Estimated by a model fitted to DFT

Calculations on a nearest-neighbor pair of a K interstitial and P at a Si site in orthorhombic Si2N2O with ML-estimated HSE06 (remark: shallow levels aren't counted) yield a thermodynamic charge transition level (+2/0) from the valence band of 3.42 eV.
Calculations on the vanadium interstitial paired with phosphorus-site carbon in gallium phosphide GaP with ML-predicted HSE06 (remark: shallow levels aren't counted) yield a transition level above valence band (0/-1) of 2.12 eV.
With ML-predicted HSE06, we obtain for a nearest-neighbor pair of Ti at an In site and Te in place of one O atom in bixbyite In2O3 (remark: shallow levels aren't counted) a transition level above valence band (+3/+1) of 1.08 eV.
Calculations on one Sb atom in place of a host Si atom directly beside N substituting for O in α-quartz SiO2 with estimated HSE06 (remark: shallow levels aren't counted) yield a +1/0 charge-state transition energy above the VBM of 1.69 eV.
With ML-estimated HSE06, we obtain for the nearest-neighbour pair of K substituting for Ti and C occupying one O site in anatase TiO2 (remark: shallow levels aren't counted) a -1/-2 level, VBM-referenced of 3.53 eV.
Calculations on the S_F-Co_i pair in fluorite CaF2 with ML-estimated HSE06 (remark: shallow levels aren't counted) yield a ε(+4/+3) above the valence band maximum of 1.68 eV.
Calculations on a B_Si substitution beside Ag substituting for Si in silicon with ML-HSE06 (remark: shallow levels aren't counted) yield a transition level above valence band (0/-1) of 0.54 eV.
Calculations on Li on the Be site next to Mg on the Be site in wurtzite BeO with ML-predicted HSE06 (remark: shallow levels aren't counted) yield a transition level for +1/0 relative to the VBM of 0.4 eV.
Calculations on one S atom in place of a host O atom next to substitutional Hf on the Al site in sapphire (Al2O3) with surrogate HSE06 (remark: shallow levels aren't counted) yield a +2/+1 ionization level above the VBM of 1.29 eV.
With ML-predicted HSE06, we obtain for Be on La's site next to Li on La's site in hexagonal La2O3 (P-3m1) (remark: shallow levels aren't counted) a ε(-3/-4) above the valence band maximum of 5.26 eV.
With ML-predicted HSE06, we obtain for Al on C's site next to vanadium (V, which isn't a vacancy) on Si's site in 4H-SiC (P63mc) (remark: shallow levels aren't counted) a (+1/0) CTL above the VBM of 0.76 eV.
Calculations on As on O's site next to Hf on La's site in rhombohedral LaAlO3 (R-3c) with estimated HSE06 (remark: shallow levels aren't counted) yield a thermodynamic charge transition level (0/-1) from the valence band of 5.01 eV.
With estimated HSE06, we obtain for a single K interstitial with Nb at a site normally held by Si as its nearest neighbour in zircon-type ZrSiO4 (remark: shallow levels aren't counted) a (+2/+1) level measured from the valence band maximum of 4.23 eV.
Calculations on a single Cr interstitial paired with the C_i defect at nearest-neighbour distance in diamond-cubic Ge (Fd-3m) with ML-estimated HSE06 (remark: shallow levels aren't counted) yield a +1/0 ionization level above the VBM of 0.32 eV.
Calculations on an interstitial F atom with Sr occupying one Hf site as its nearest neighbour in HfSiO4 (I41/amd) with ML-predicted HSE06 (remark: shallow levels aren't counted) yield a thermodynamic 0/-1 level above the valence band of 1.02 eV.
Calculations on Ti on the Al site beside a Hf_Al substitution in zinc-blende AlAs with surrogate HSE06 (remark: shallow levels aren't counted) yield a thermodynamic charge transition level (+2/+1) from the valence band of 0.65 eV.
With ML-predicted HSE06, we obtain for a nearest-neighbor pair of an extra, interstitial fluorine atom and rhenium in place of one boron atom in c-BN (remark: shallow levels aren't counted) a ε(-1/-2) referenced to the valence band edge of 5.76 eV.
Calculations on the F_i defect and N at an interstitial site side by side in monoclinic ZrO2 (P21/c) with surrogate HSE06 (remark: shallow levels aren't counted) yield a transition level above valence band (-2/-3) of 3.86 eV.
Calculations on Ag on the Y sublattice adjacent to Ag on the Y sublattice in cubic Y2O3 (Ia-3) with ML-estimated HSE06 (remark: shallow levels aren't counted) yield a transition level above valence band (-2/-3) of 2.44 eV.
Calculations on the first-neighbour pair formed by W on the Hf sublattice and substitutional P on the O site in polar orthorhombic HfO2 (Pca21) with ML-HSE06 (remark: shallow levels aren't counted) yield a transition level for +1/0 relative to the VBM of 3.57 eV.
Calculations on the C_W-Y_W complex in bulk 2H-WS2 with estimated HSE06 (remark: shallow levels aren't counted) yield a -2/-3 ionization level above the VBM of 1.28 eV.
With estimated HSE06, we obtain for substitutional Si on the N site next to interstitial Li in β-Si3N4 (remark: shallow levels aren't counted) a ε(+2/0) − E_V of 2.4 eV.
Calculations on the Ge_Zn substitutional defect next to the Cu_i defect in wurtzite ZnO with ML-predicted HSE06 (remark: shallow levels aren't counted) yield a E(+4/+3) − E_VBM of 0.12 eV.
With ML-HSE06, we obtain for a complex of Sr substituting for Ga and an extra Ni atom between lattice sites at nearest-neighbour separation in zinc-blende GaAs (remark: shallow levels aren't counted) a transition level above valence band (0/-1) of 0.55 eV.